These calculated values have been blurred a little, so none is exact

Within approximate HSE06, substitutional Ge on the C sublattice paired with P substituting for C in diamond is found to have a binding energy for all-neutral constituents of -1.51 eV.
Within approximate HSE06, Si at a site normally held by B and one Be atom in place of a host B atom on neighbouring sites in zinc-blende BN is found to have a E_B (neutral) of 6.98 eV.
A Hf_Al substitution in α-Al2O3 was studied in approximate HSE06 (remark: some electrons of Hf_Al(-2) may be the host's own), where its energy of the -1/-2 transition above the valence band top equals 8.25 eV.
Mo-site Mn with an adjacent Mo vacancy in Mo (bcc) was studied in approximate r2SCAN, where its activation energy for migration (in all three dimensions) equals 1.64 eV.
A single C atom replacing O and the C-on-O substitution on neighbouring sites in bixbyite In2O3 was studied in approximate HSE06 (remark: C_O–C_O(+8) is lower with its parts further apart; C_O–C_O(+8) may not be converged; the host may rearrange around C_O(+4); a level of C_O–C_O may be missing), where its binding energy of the +8 complex equals -3.99 eV.
Within approximate r2SCAN, the interstitial Co atom, q = +1 in zinc-blende ZnS (unpaired electrons: 2) is found to have a migration energy (in all three dimensions) of 0.16 eV.
Within approximate HSE06, substitutional F on the O sublattice next to an O atom at an interstitial site in hexagonal La2O3 (remark: the host may rearrange around F_O–O_i(+1); F_O–O_i(-1) has rearranged away from the named sites) is found to have a (+1/-1) level measured from the valence band maximum of 1.57 eV.
Hf substituting for Y next to a missing O atom in cubic Y2O3 (Ia-3) was studied in approximate HSE06, where its complex binding energy, Hf_Y(-1) + v_O(-1) → Hf_Y–v_O(-2) equals 0.04 eV.
Within approximate HSE06, Si on B's site next to Si on B's site in zinc-blende BAs is found to have a Fermi-level-dependent binding energy at mid-gap of -0.38 eV.
Within approximate HSE06, the Mg_Al-H_i pair in wurtzite AlN is found to have a transition level above valence band (+1/0) of 0.17 eV.
Within approximate r2SCAN, the +5 state of Ta atom at an interstitial site in GeO2 (rutile) (remark: r2SCAN's barrier changed by -0.85 eV from the smaller supercell to the larger, so it may not be converged in the cell's size; In r2SCAN a form with the displaced host atom further from the guest, or the host further rearranged, lies up to 0.8 eV below the lowest compact form) is found to have a migration barrier (in all three dimensions) of 1.89 eV.
Within approximate HSE06, the 1NN complex of Nb on the Hf sublattice with N occupying one O site in monoclinic HfO2 (remark: the host may rearrange around N_O–Nb_Hf(+4)) is found to have a ε(+4/+3) referenced to the valence band edge of 1.05 eV.